Mg3Ti3Al2Pd (space group Cm) by ML-r2SCAN → plasma energy ħω_p 1.9 eV
La2PtScO6 (space group Fm-3m) by ML-r2SCAN → plasma energy ħω_p 2.0 eV
Zn3Pd12Cd (space group P4/mmm) by ML-r2SCAN → plasma energy ħω_p 5.3 eV
RuRe2O6 (space group P42/mnm) by ML-r2SCAN → plasma energy ħω_p 2.2 eV
Y10Pt5Bi (space group I422) by ML-r2SCAN → plasma energy ħω_p 1.7 eV
Sr8In2Ga3 (space group R-3m) by ML-r2SCAN → plasma energy ħω_p 1.7 eV
Sc3AgOs2C2 (space group Pnnm) by ML-r2SCAN → plasma energy ħω_p 3.2 eV
Co4ZnPt (space group Pmmm) by ML-r2SCAN → plasma energy ħω_p 5.9 eV